Predictions of a model fitted to DFT for known or invented materials (not calculations):

Formula, Symmetry, Method, max. phonon frequency [cm⁻¹]
InCoCuS₄, "P2₁, no. 4", ML-r2SCAN, 379
LiMg2ReO6, Fm-3m, ML-r2SCAN, 858
Ca₈MoRuSe₇S₅, "P1, no. 1", ML-r2SCAN+rVV10, 339
Mg₂Si₂C₂O₃, "P-3m1, no. 164", ML-r2SCAN, 1153
Na₂Al₃Ga₅As₈, "P-1, no. 2", ML-r2SCAN+rVV10, 382
Ba₂BN₂I, "Pmm2, no. 25", ML-r2SCAN, 1826
BeGeTe, "C2/m, no. 12", ML-r2SCAN+rVV10, 609
Ba5As4, Cmce, ML-r2SCAN+rVV10, 192
KRbNa₂Pr₂As₂O₁₀, "Cc, no. 9", ML-r2SCAN, 864
CH4N3K, Pnma, ML-r2SCAN+rVV10, 3588
Ga₅O₃P₃, "P2₁/m, no. 11", ML-r2SCAN, 687
Cu₂InAlSe₂S₂, "C2, no. 5", ML-r2SCAN, 428
Ba₂PBr, "R-3m, no. 166", ML-r2SCAN+rVV10, 258
Rb2ZrAs2S6, P-3, ML-r2SCAN+rVV10, 413
LuMgO(NbO4), P-1, ML-r2SCAN, 899
K₂SnTiAs₂, "Fdd2, no. 43", ML-r2SCAN+rVV10, 314
BaNp(AsO₄)₂, "C2/c, no. 15", ML-r2SCAN, 915
LiInS2, I41/amd, ML-r2SCAN, 360
Ba2HgBiP, P21/m, ML-r2SCAN+rVV10, 323
Cu₂Mn₃O₈, "C2/m, no. 12", ML-r2SCAN, 726
SrAg₂S₂, "I4₁/amd, no. 141", ML-r2SCAN, 342
Cl₃Sc(BO₃)₂, "P2₁/c, no. 14", ML-r2SCAN, 1588
calcium silicon nitride, "Pna2₁, no. 33", ML-r2SCAN, 1034
Mg8Mn3O11, R-3m, ML-r2SCAN+U, 684